Estimated by a model fitted to DFT

Calculations on F-43m CuCl(110) on C2/c BiO2(100) with ML-estimated r2SCAN+rVV10 yield a work of separation of 0.26 J/m².

With ML-estimated r2SCAN+rVV10, we obtain for Pd(001) on YVO4(110) (zircon structure) (remark: this method failed a lab check: a work of adhesion's change between two substrates) a work of separation of 0.98 J/m².

Calculations on Pm-3m LaSn3(110) on Pm-3m ScAl3(100) with ML-estimated r2SCAN+rVV10 yield a work of separation of 1.55 J/m².

With ML-estimated r2SCAN+rVV10, we obtain for a Ta2Si(211)/CaTe(100) junction (remark: this method failed a lab check: work of separation) a work of separation of 1.12 J/m².

With ML-estimated r2SCAN+rVV10, we obtain for P6/mmm LaGa2(0001) on Pm-3m HfRu(100) a work of separation of 3.86 J/m².

With ML-estimated r2SCAN+rVV10, we obtain for Im-3m Ta(110) on R-3c LaCuO3(11-20) a work of separation of 6.04 J/m².

With ML-estimated r2SCAN+rVV10, we obtain for Pm-3m TbMg(100) on I41/amd YSi2(101) a work of separation of 2.65 J/m².

With ML-estimated r2SCAN+rVV10, we obtain for Sc(0001) on CoSi(001) (FeSi structure) (remark: this method has passed no lab check, and failed one on pairs that react) a work of separation of 3.93 J/m².

With ML-estimated r2SCAN+rVV10, we obtain for P63/mmc Mg(0001) on Pm-3m Ti3AlN(111) a work of separation of 2.12 J/m².

Calculations on a TiAl3(001)/Cu(111) junction with ML-estimated r2SCAN+rVV10 yield a work of separation of 3.45 J/m².

With ML-estimated r2SCAN+rVV10, we obtain for Fm-3m La(110) on P63/mmc Ru(0001) a work of separation of 3.37 J/m².

With ML-estimated r2SCAN+rVV10, we obtain for an Os(0001)/MgF2(110) junction (remark: this method failed a lab check: work of separation) a work of separation of 0.7 J/m².

Calculations on a SrTl(111)/Co2FeAl(100) junction with ML-estimated r2SCAN+rVV10 yield a work of separation of 2.33 J/m².

With ML-estimated r2SCAN+rVV10, we obtain for a ZnTe(110)/Mg3Sb2(10-11) junction a work of separation of 0.34 J/m².

With ML-estimated r2SCAN+rVV10, we obtain for P63/mmc Ti(0001) on Cmcm TiSi2(010) a work of separation of 5.1 J/m².

Calculations on a SiTe2(0001)/InGaSb2(100) [zincblende (110)] junction with ML-estimated r2SCAN+rVV10 (remark: this method failed a lab check: work of separation) yield a work of separation of 0.24 J/m².

With ML-estimated r2SCAN+rVV10, we obtain for a TiTc(111)/Sc2Si2O7(110) junction (remark: this method failed a lab check: work of separation) a work of separation of 1.59 J/m².

With ML-estimated r2SCAN+rVV10, we obtain for a TeO3(01-12)/AlGaN2(010) [wurtzite (10-10)] junction a work of separation of 1.91 J/m².

Calculations on a BaSnO3(110)/ZnCl2(010) junction with ML-estimated r2SCAN+rVV10 yield a work of separation of 1.25 J/m².

With ML-estimated r2SCAN+rVV10, we obtain for a WSe2(0001)/LaCuO2(11-20) junction a work of separation of 0.42 J/m².

With ML-estimated r2SCAN+rVV10, we obtain for Pnma PtGe(001) on Fm-3m AgCl(100) (remark: this method failed a lab check: work of separation) a work of separation of 0.97 J/m².

With ML-estimated r2SCAN+rVV10, we obtain for a Ti4O5(001)/KHgF3(100) junction (remark: this method failed a lab check: work of separation) a work of separation of 3.71 J/m².

With ML-estimated r2SCAN+rVV10, we obtain for I4/mmm ZrAl3(001) on I4/mcm Hf2Si(211) a work of separation of 3.06 J/m².

With ML-estimated r2SCAN+rVV10, we obtain for a Nb5Ge3(110)/RuAl(100) junction a work of separation of 5.66 J/m².

With ML-estimated r2SCAN+rVV10, we obtain for a ThN(100)/KH(110) junction (remark: this method failed a lab check: work of separation) a work of separation of 0.59 J/m².

With ML-estimated r2SCAN+rVV10, we obtain for a hexagonal Co(10-11)/YGe3(010) junction a work of separation of 3.73 J/m².

With ML-estimated r2SCAN+rVV10, we obtain for an Ir3Ge7(110)/NbAs(001) junction a work of separation of 3.78 J/m².

Calculations on a Hf5Si3(0001)/CdAs2(100) junction with ML-estimated r2SCAN+rVV10 (remark: this method failed a lab check: work of separation) yield a work of separation of 2.97 J/m².

Calculations on a Ni3Si(110)/AlPO4(10-10) junction with ML-estimated r2SCAN+rVV10 (remark: this method failed a lab check: work of separation) yield a work of separation of 0.93 J/m².

Calculations on a HfSe3(001)/BiOF(001) junction with ML-estimated r2SCAN+rVV10 yield a work of separation of 0.31 J/m².

With ML-estimated r2SCAN+rVV10, we obtain for CuPd(110) bonded to BeAl2O4(100) (remark: this method failed a lab check: a work of adhesion's change between two substrates) a work of separation of 1.56 J/m².

With ML-estimated r2SCAN+rVV10, we obtain for P63/mmc Ru(10-10) on Pm-3m Sc3InN(111) a work of separation of 4.78 J/m².